A (101)-oriented surface of Ca1 O11 Re1 Sc2 Tc1 (space group C2221) was studied in ML-r²SCAN+rVV10, where its ionization potential equals 7.1 eV.
Within ML-HSE06 + SOC, GaAs/GaAs0.75P0.25 on GaAs(110) (remark: this method failed a lab check) is found to have a CBO (GaAs0.75P0.25 relative to GaAs) of 0.1 eV.
Within ML-r²SCAN, Ag2 Ca6 Cd2 Ti3 (space group P-3m1) is found to have an electrical resistivity at 300 K of 77 micro-ohm cm.
TiTe on Si(110), with segregated Cl was studied in ML-r²SCAN with HSE06 band edges (remark: this method failed a lab check), where its electron injection barrier equals 0.3 eV.
Within ML-r²SCAN with HSE06 band edges, a film of HfGa2 on 4H-SiC(000-1) (remark: this method failed a lab check) is found to have an electron injection barrier of 1.5 eV.
melt-quenched amorphous HfO2-La2O3-Lu2O3 (molar ratio 61.1:25.7:13.2) was studied in ML-r²SCAN with HSE06's shift (remark: a learned potential made the glass; this method failed a lab check), where its predicted Tauc gap equals 5.4 eV.
Within ML-r²SCAN, Ca3 O8 Ta2 (space group Cmce) is found to have a hole effective mass of 5 m_0.
amorphous Al59Hf34Ba7 oxide was studied in ML-r²SCAN+rVV10 (remark: a learned potential made the glass), where its E_form equals -3.4 eV per atom.
Within ML-r²SCAN, the a-HfSiO4/largely disordered Sr3Al interface (remark: a learned potential made the glass; this method failed a lab check) is found to have a WF_eff of 3.6 eV.
Within ML-r²SCAN, the a-SiO2/Ni3Ti interface (remark: a learned potential made the glass) is found to have a rigid work of separation of 1.2 J/m^2.
A neutral Sr monovacancy (VSr) in Ga1 Ir2 Ra3 Sr5 (space group C2/c) (Sr-rich) was studied in ML-r²SCAN, where its formation energy equals 1.3 eV.
Within ML-r²SCAN+rVV10, amorphous Si70Sr30 oxynitride with 52% N (remark: a learned potential made the glass) is found to have a density of 3.4 g/cm³.